Formula & Symmetry & Case & Theory & Predicted electronic band gap of the surface [eV] \\
\hline
RbCrF4 & Pbcm & (201) surface & ML-r2SCAN+U & 1.95 \\
Ca3GdInS6 & R-3c & (11-20) surface & ML-r2SCAN+rVV10 & 2.46 \\
monoclinic BaSnAsSb & Cc, #9 & (310) facet & ML-r2SCAN meta-GGA & 0.23 \\
Ra2RuF8 & C2 & (001) surface & ML-r2SCAN meta-GGA & 0.57 \\
tetragonal ZnF2 & P42/mnm, #136 & (110) facet & ML-r2SCAN+U & 3.83 \\
monoclinic Ga2Se3 & Cc, #9 & (010) facet & ML-r2SCAN+rVV10 & 1.57 \\
LiBaInS3 & Cmcm & (111) surface & ML-r2SCAN+rVV10 & 1.78 \\
Zr3TiO8 & P-1 & (-112) surface & ML-r2SCAN meta-GGA & 3.21 \\
monoclinic Ti24Nb2O53 & C2, #5 & (30-1) facet & ML-r2SCAN+U & 2.24 \\
rhombohedral Hg2Mg(BO3)2 & R-3m, #166 & (01-18) facet & ML-r2SCAN meta-GGA & 1.53 \\
orthorhombic MoSi2O7 & Pnc2, #30 & (010) facet & ML-r2SCAN meta-GGA & 2.67 \\
orthorhombic SrAg2SnSe4 & I222, #23 & (001) facet & ML-r2SCAN+rVV10 & 0.21 \\